Surrogate-model predictions

monoclinic HfO2 in P21/c, In on Hf's site next to Nb on Hf's site by surrogate HSE -> binding energy (positive if they attract) (In_Hf(0) + Nb_Hf(+1) → In_Hf–Nb_Hf(+1)) 0.12 eV
3C-silicon carbide, Cr$_{\mathrm{i}}$–O$_{\mathrm{i}}$ by ML-estimated HSE (remark: shallow levels aren't counted) -> transition level above valence band (+2/+1) 1.15 eV